Estimates, from a fitted model

For each compound: ML-estimated band gap [electronvolts]; ML-estimated indentation hardness [GPa]; ML-estimated volume per atom [Å³]
Ru2SnTi is 0.12 8 15.08
Si0.08TePb0.92 is 0.36 0.42 32.8
GaCu0.99Ag0.01S2 is 2.5 4.4 18.80
Ga0.06In1.94O3 is 3.4 9 12.76
HfN5SbZn3 is 2.3 9 12.97
CsSb7 is 0.54 1.2 37.0
Cs5H3NiO5 is 2.9 1.7 21.2
LaMn2Al3Fe4O14 is 1.8 11 10.54
AlSbSeZn is 1.8 3.0 25.8
GaMnO6Te is 2.5 10 10.75
Y0.95Ga0.05CuSe2 is 1.8 2.4 22.7
Ge0.03Sn0.97H4 is 6.4 1.0 15.53
Ba3La7S3ScSe12 is 2.1 2.7 27.9
Cu2Cd0.06Zn0.94GeSe4 is 1.4 2.9 21.9
BaHg2P2 is 0.8 2.1 25.6
Co0.94O0.97S0.03 is 2.8 5.7 9.72
In0.94Ga0.06P is 1.4 4.9 25.1
BiS3Tl is 1.1 0.9 25.6
Rb2Se3Te is 1.7 0.9 35.9
Sr0.7Ba0.3TaO2N is 2.1 11 13.46
In2Lu6O15Sr3 is 4.6 8 13.58
TiCo0.3Ni0.7O3 is 2.3 7.6 10.21
As2O7RbTm is 4.9 4.5 15.90
Ca2MgO6Te is 4.3 8 11.65